Machine-learning estimates, not calculations

formula	method	remark	W_sep [J m-2]
Ti₃InN(110) (Pm3̄m)/K(110) (Im3̄m) stack	ML-predicted r²SCAN+rVV10	-	1.08
Os(0001) on IrO2(100) (rutile structure)	ML-predicted r²SCAN+rVV10	this method has passed no lab check, and failed one on pairs that react	3.24
SrMg(111) (Pm3̄m)/Tm₂O₂S(0001) (P3̄m1) stack	ML-predicted r²SCAN+rVV10	this method failed a lab check: work of separation	1.55
Pm-3m ErMg(100) on Fm-3m NiSi2(110)	ML-predicted r²SCAN+rVV10	-	3.23
NbN(101̄2) (P6̄m2)/Zr₂Si(101) (I4/mcm) stack	ML-predicted r²SCAN+rVV10	-	3.95
CuAl₂(101) (I4/mcm)/Ba₂PbO₄(112) (I4/mmm) stack	ML-predicted r²SCAN+rVV10	this method failed a lab check: work of separation	2.48
CsICl₂(101̄1) (R3̄m)/InSe(0001) (P6₃/mmc) stack	ML-predicted r²SCAN+rVV10	-	0.18
TaSi₂(101̄0) (P6₄22)/LaLuO₃(100) (Pnma) stack	ML-predicted r²SCAN+rVV10	this method failed a lab check: work of separation	1.99
Cmcm ZrSi2(010) on I-4 ZnIn2Se4(100)	ML-predicted r²SCAN+rVV10	this method failed a lab check: work of separation	1.51
InBi(102) (P4/nmm)/BiNbO₄(010) (Pnna) stack	ML-predicted r²SCAN+rVV10	this method failed a lab check: work of separation	0.51
P-62m Yb3Si5(10-11) on P6/mmm ScB2(0001)	ML-predicted r²SCAN+rVV10	-	3.16
GeTe(112̄0) (R3m)/ScN(100) (Fm3̄m) stack	ML-predicted r²SCAN+rVV10	-	0.58
CaZrO₃(001) (Pnma)/BiOI(001) (P4/nmm) stack	ML-predicted r²SCAN+rVV10	-	0.37
TaS₂(0001) (P6₃/mmc)/YB₂(112̄0) (P6/mmm) stack	ML-predicted r²SCAN+rVV10	-	1.99
ZrSi(001) (Cmcm)/Re(0001) (P6₃/mmc) stack	ML-predicted r²SCAN+rVV10	-	4.19
LuPO₄(100) (I4₁/amd)/Al₄C₃(0001) (R3̄m) stack	ML-predicted r²SCAN+rVV10	-	0.91
Pd₂Si(101̄0) (P6̄2m)/RuB₂(110) (Pmmn) stack	ML-predicted r²SCAN+rVV10	-	3.28
LaGa₂(0001) (P6/mmm)/IrO₂(101) (P4₂/mnm) stack	ML-predicted r²SCAN+rVV10	-	4.14
Ti(101̄0) (P6₃/mmc)/InGaN₂(100) (Pmc2₁) [wurtzite (11-20)] stack	ML-predicted r²SCAN+rVV10	this method failed a lab check: work of separation	4.16
Ti₂C(100) (Fd3̄m)/Cu₂ZnSiTe₄(001) (I4̄2m) stack	ML-predicted r²SCAN+rVV10	this method failed a lab check: work of separation	1.73
YB₄(110) (P4/mbm)/Mg(101̄0) (P6₃/mmc) stack	ML-predicted r²SCAN+rVV10	-	2.32
NiGe(001) (Pnma)/CaTiO₃(010) (Pnma) stack	ML-predicted r²SCAN+rVV10	this method failed a lab check: work of separation	0.97
P6/mmm TaB2(10-11) on Pm-3m RbGeI3(100)	ML-predicted r²SCAN+rVV10	this method failed a lab check: work of separation	0.67
Ca₂Ga₂O₅(010) (Ima2)/YAlO₃(001) (Pnma) stack	ML-predicted r²SCAN+rVV10	-	2.88